Estimates for ideal, clean interfaces

Compound & Functional & Remark & Work of separation [J/m2] \\
\hline
W(110) [Im$\bar{3}$m] on top of ZnPtF$_{6}$(01$\bar{1}$2) [R$\bar{3}$] & estimated r2SCAN+rVV10 & this method failed a lab check: work of separation & 1.7 \\
Cmcm NbB(111) on C2/m In2Si2O7(010) & estimated r2SCAN+rVV10 & this method failed a lab check: work of separation & 2.4 \\
Ta(100) [Im$\bar{3}$m] on top of Ca$_{3}$AsN(100) [Pnma] & estimated r2SCAN+rVV10 & this method failed a lab check: work of separation & 1.6 \\
Pnma SrNbO3(100) on I-42d ZnSnAs2(110) & estimated r2SCAN+rVV10 & this method failed a lab check: work of separation & 1.6 \\
MgPd(111) [Pm$\bar{3}$m] on top of TmTl(111) [Pm$\bar{3}$m] & estimated r2SCAN+rVV10 & - & 2.6 \\
Mo$_{2}$GaC(0001) [P6$_{3}$/mmc] on top of Zr$_{5}$Si$_{3}$(10$\bar{1}$0) [P6$_{3}$/mcm] & estimated r2SCAN+rVV10 & - & 5 \\
AlN(10$\bar{1}$0) [P6$_{3}$mc] on top of CrCl$_{3}$(0001) [R$\bar{3}$] & estimated r2SCAN+rVV10 & - & 0.4 \\
Rh(001) coating on TaN(10$\bar{1}$0) (tungsten carbide structure) & estimated r2SCAN+rVV10 & this method has passed no lab check, and failed one on pairs that react & 3.2 \\
Pm-3m TiRe(110) on P-6m2 MoP(10-10) & estimated r2SCAN+rVV10 & - & 4.9 \\
LaMg(110) [Pm$\bar{3}$m] on top of YB$_{6}$(110) [Pm$\bar{3}$m] & estimated r2SCAN+rVV10 & - & 3.4 \\
Pnma BaH2(001) on Cmc21 Cs2Se3(110) & estimated r2SCAN+rVV10 & - & 0.5 \\
Hf$_{3}$Te$_{2}$(001) [I4/mmm] on top of CuGaO$_{2}$(01$\bar{1}$2) [R$\bar{3}$m] & estimated r2SCAN+rVV10 & this method failed a lab check: work of separation & 0.4 \\
Ti$_{3}$SiC$_{2}$(0001) [P6$_{3}$/mmc] on top of HfB$_{12}$(111) [Fm$\bar{3}$m] & estimated r2SCAN+rVV10 & - & 8.5 \\
TbN(100) [Fm$\bar{3}$m] on top of ZrO$_{2}$(110) [Fm$\bar{3}$m] & estimated r2SCAN+rVV10 & - & 2.2 \\
R-3m KLaTe2(01-12) on I41/amd ScPO4(110) & estimated r2SCAN+rVV10 & - & 0.6 \\
Hf$_{2}$Si(211) [I4/mcm] on top of Hf$_{2}$N$_{2}$S(01$\bar{1}$1) [P$\bar{3}$m1] & estimated r2SCAN+rVV10 & this method failed a lab check: work of separation & 1.9 \\
Cu$_{3}$Al(001) [Pmmn] on top of MoP(10$\bar{1}$0) [P$\bar{6}$m2] & estimated r2SCAN+rVV10 & - & 2.3 \\
ErMg(110) [Pm$\bar{3}$m] on top of MoO$_{2}$(100) [P2$_{1}$/c] & estimated r2SCAN+rVV10 & - & 3.4 \\
Ta$_{6}$S(001) [C2/c] on top of Nb$_{2}$C(100) [Pnma] & estimated r2SCAN+rVV10 & - & 5.1 \\
GeTe(110) [Fm$\bar{3}$m] on top of Si$_{2}$CN$_{4}$(100) [Aea2] & estimated r2SCAN+rVV10 & - & 0.6 \\
PtAl(110) [P2$_{1}$3] on top of BaMoO$_{3}$(110) [Pm$\bar{3}$m] & estimated r2SCAN+rVV10 & - & 1.6 \\
TbHg(110) [Pm$\bar{3}$m] on top of InNbO$_{4}$(010) [P2/c] & estimated r2SCAN+rVV10 & this method failed a lab check: work of separation & 2.4 \\
Ti$_{3}$Se$_{4}$(10$\bar{1}$0) [P6$_{3}$/m] on top of SmRh(110) [Pm$\bar{3}$m] & estimated r2SCAN+rVV10 & - & 2 \\
CoGe(001) [C2/m] on top of Pr$_{2}$O$_{2}$Se(0001) [P$\bar{3}$m1] & estimated r2SCAN+rVV10 & this method failed a lab check: work of separation & 1.7 \\